Note: every value here is a machine-learned estimate of the named method's result; none was calculated or measured. Some random noise has been added.

In the ML-predicted HSE06 description of a single Na interstitial adjacent to Se at a site normally held by Si in SiGe, ordered as zinc blende (the real alloy is random), the pairing energy (isolated neutral defects minus neutral pair, positive if bound) is about 0.7 eV.
Q: What is the ML-predicted HSE06 interstitial binding energy (relative to the existing neutral cluster and a distant neutral interstitial, positive if bound) for the complex formed when Sc at an interstitial site joins a vacant site bordered by one Ge in substitutional positions in silicon? A: about 3.2 eV.
The ML-predicted HSE06 functional places the binding energy (drop in energy from two distant neutral defects to one neutral pair) for the nearest-neighbour pair of an extra Zr atom between lattice sites and substitutional Ru on the Ge site in SiGe (F-43m) at about 1.9 eV.
Turning to the Ca-on-Si substitution with vanadium at a site normally held by Si as its nearest neighbour in silicon, the ML-predicted HSE06 neutral-state binding energy amounts to about 3.4 eV.
The capture energy (drop in energy on adding one neutral interstitial to the neutral cluster) obtained with ML-predicted HSE06 for an extra Fe atom between lattice sites held at a single Sb4V defect in Ge is about 1.9 eV.
System: an interstitial Au atom directly beside Ni on the Si sublattice in silicon; functional: ML-predicted HSE06; binding energy (neutral pair relative to its separate neutral parts, positive if bound): 2.13 eV.
